Predictions of a model fitted to DFT for possibly hypothetical materials (not simulated directly)

With ML-LDA, we obtain for the (001) surface of Ta2NiPt (space group P4mm) a work function φ of 5.2 eV.
With ML-r²SCAN+rVV10, we obtain for rhombohedral Ca3La2Te6 (space group R-3m, rhombohedral) a compression modulus of 32 GPa.